ML estimates (not first-principles results):

Lu2Ge2O7 in Cmc21 by ML-r2SCAN meta-GGA → largest thickness coupling k2 0.93 %
SmCuIn in P-62m by ML-r2SCAN meta-GGA → interband ε2 (1 eV) 34.1
FrKRbNaH4 in P3m1 by ML-r2SCAN+rVV10 → formation energy with spin-orbit coupling -0.23 eV/atom
Ir2SnNb in Pmmn by ML-r2SCAN meta-GGA → highest plasma frequency 4.82 eV
La2YRh9 in R-3m by ML-r2SCAN meta-GGA → width of hyperbolic range 0.000 eV
hexagonal LiPd (10-11)/cubic InAs (111)A Schottky contact, fit 2 by ML-r2SCAN+rVV10 with HSE06 band edges (remark: this method failed a lab check) → hole barrier 0.56 eV
Ga2Co20Au3 in P63/m by ML-r2SCAN meta-GGA → spin polarisation of current 82 %
Y4ZrAl5 in I4 by ML-r2SCAN meta-GGA → elastic constant (C66) 63.1 GPa